ML-r²SCAN with HSE06 band edges gives an O$_{\mathrm{i}}$ center in Bi$_{3}$IrO$_{4}$ [P6$_{3}$] (at the chemical potential limit most favorable to the defect) (remark: further charges may be stable) a formation energy with Fermi level in mid gap of 0.5 eV.

ML-DFT (PBEsol) predicts that a (001)-oriented surface of PuZrSi [Pmmn] has a work function of 2.8 eV.

ML-r²SCANh gives YAu$_{8}$Bi$_{7}$S$_{16}$ [Pm] an electronic permittivity of 9.

ML-r²SCAN+U predicts that Sr$_{3}$Cr$_{2}$Si$_{3}$O$_{12}$ [Ia$\bar{3}$d] has an electron effective mass of 8 m_e.

ML-r2SCAN meta-GGA predicts that VAg$_{6}$Zn$_{5}$ [Cmmm] has a formation energy of 0.0 eV/atom.

ML-r2SCAN meta-GGA predicts that Mg$_{2}$B$_{2}$N [R$\bar{3}$m] has a resistivity at 300 K of 14 μΩ cm.

ML-r²SCAN+U gives MgCoP4O12 [C2/c] a hole mass of 20 m_e.

ML-r²SCAN+rVV10 gives a V$_{\mathrm{Hg}}^{×}$ center in BaAgHgBi$_{5}$ [P1] (mercury chemical potential at its upper limit) a formation energy of 0.4 eV.